Crystal & Method & Remark & Modulus of elasticity in tension [GPa] \\
\hline
amorphous B41Co37Fe22 & ML-r2SCAN & a learned potential made the glass; the modulus is about 15% above a fully relaxed glass's & 224 \\
a-Ag$_{19}$Ge$_{52}$S$_{29}$ & ML-r2SCAN+rVV10 & a learned potential made the glass & 57 \\
a-(SrO)$_{0.693}$(La$_2$O$_3$)$_{0.268}$(Ta$_2$O$_5$)$_{0.039}$ & ML-r2SCAN+rVV10 & a learned potential made the glass & 61 \\
a-Ba$_{50}$As$_{25}$Te$_{14}$Se$_{11}$ & ML-r2SCAN+rVV10 & a learned potential made the glass & 30.0 \\
Ni$_{83}$Al$_4$P$_{13}$ metallic glass & ML-r2SCAN & a learned potential made the glass; the modulus is about 15% above a fully relaxed glass's & 120 \\
amorphous Hf51Zn49 oxide & ML-r2SCAN+rVV10 & a learned potential made the glass & 120 \\
a-(In$_2$O$_3$)$_{0.776}$(Al$_2$O$_3$)$_{0.093}$(SnO$_2$)$_{0.131}$ & ML-r2SCAN+rVV10 & a learned potential made the glass & 112 \\
a-(Nb$_2$O$_5$)$_{0.655}$(SnO$_2$)$_{0.155}$(In$_2$O$_3$)$_{0.069}$(WO$_3$)$_{0.121}$ & ML-r2SCAN+rVV10 & a learned potential made the glass & 65 \\
a-Ge$_{34}$Se$_{31}$S$_{35}$ & ML-r2SCAN+rVV10 & a learned potential made the glass & 16.8 \\
a-(HfO$_2$)$_{0.725}$(BaO)$_{0.238}$(Ga$_2$O$_3$)$_{0.036}$ & ML-r2SCAN+rVV10 & a learned potential made the glass & 100 \\
a-(HfO$_2$)$_{0.636}$(In$_2$O$_3$)$_{0.136}$(SiO$_2$)$_{0.227}$ & ML-r2SCAN+rVV10 & a learned potential made the glass & 119 \\
a-(TiO$_2$)$_{0.691}$(SrO)$_{0.278}$(P$_2$O$_5$)$_{0.031}$ & ML-r2SCAN+rVV10 & a learned potential made the glass & 87 \\
a-(HfO$_2$)$_{0.507}$(In$_2$O$_3$)$_{0.254}$(Al$_2$O$_3$)$_{0.164}$(B$_2$O$_3$)$_{0.075}$ & ML-r2SCAN+rVV10 & a learned potential made the glass & 122 \\
a-(La$_2$O$_3$)$_{0.439}$(ZnO)$_{0.561}$ & ML-r2SCAN+rVV10 & a learned potential made the glass & 78 \\
Fe$_{67}$B$_{21}$P$_{12}$ metallic glass & ML-r2SCAN & a learned potential made the glass; the modulus is about 15% above a fully relaxed glass's & 178 \\
a-(SiO$_2$)$_{0.639}$(B$_2$O$_3$)$_{0.211}$(Na$_2$O)$_{0.15}$ & ML-r2SCAN+rVV10 & a learned potential made the glass & 43.5 \\